CdCa2Se3 [Cc, no. 9], selenium-on-cadmium antisite by ML-r²SCAN+rVV10 with HSE06 band edges (remark: further charges may be stable) -> (0/-1) defect level above the top of the valence band 1.98 eV
InB3F12 [P63/m, no. 176], substitutional tin on the indium site by ML-r²SCAN with HSE06 band edges (remark: further charges may be stable) -> (0/-1) defect level above the top of the valence band 5.76 eV